Machine-learning estimates

When orthorhombic FeIr2Pt2 [Immm, no. 71] is calculated with ML-DFT (r2SCAN), the mean sound velocity vm is 2.88 km s⁻¹.
When CoPd3 [Pnnm] is calculated with ML-DFT (r2SCAN), the mean sound velocity vm is 2.60 km s⁻¹.
We ran ML-r²SCAN+rVV10 on orthorhombic PtCaS3 [Pnma, no. 62] and found that its mean sound velocity vm is 2.67 km s⁻¹.
When tetragonal BaMgZn2Ga [I-4m2, no. 119] is calculated with ML-DFT (r2SCAN), the mean sound velocity vm is 2.47 km s⁻¹.
We ran ML-DFT (r2SCAN) on monoclinic Ba2PtAg [P21/m, no. 11] and found that its mean sound velocity vm is 1.55 km s⁻¹.
When monoclinic NiPt5Ag2 [P21/m, no. 11] is calculated with ML-DFT (r2SCAN), the mean sound velocity vm is 2.17 km s⁻¹.
We ran ML-DFT (r2SCAN) on Li4Be(NH2)6 [C2221] and found that its mean sound velocity vm is 4.03 km s⁻¹.
When IrNi2Sn4 [R-3m] is calculated with ML-DFT (r2SCAN), the mean sound velocity vm is 2.65 km s⁻¹.
We ran ML-DFT (r2SCAN) on orthorhombic Ag2AuIr4 [Cmmm, no. 65] and found that its mean sound velocity vm is 2.43 km s⁻¹.
When rhombohedral Ho2Rh17C3 [R-3m, no. 166] is calculated with ML-DFT (r2SCAN), the mean sound velocity vm is 3.19 km s⁻¹.
We ran ML-r²SCAN+rVV10 on tetragonal Ge2Se [P4/nmm, no. 129] and found that its mean sound velocity vm is 2.67 km s⁻¹.
We ran ML-DFT (r2SCAN) on LaY8Ga4Bi3O24 [P21/c] and found that its mean sound velocity vm is 3.56 km s⁻¹.